Surrogate-model predictions for materials that may not exist

[ML-r²SCAN] BeVN2 (I-42d): energy advantage of parallel spin alignment over the best alternative arrangement = 23 meV per magnetic atom
[ML-r²SCAN] Mn5FeBi3 (P4/nmm): abs((N_↑ − N_↓)/(N_↑ + N_↓)) at EF = 8 %
[ML-r²SCAN] SrPt2B2 (Fddd): bulk modulus B = 151 GPa
[ML-r2SCAN+rVV10] Ca3Cu2Sn2Cl4 (P-3m1): interband contribution to ε2 at 0.5 eV = 1.3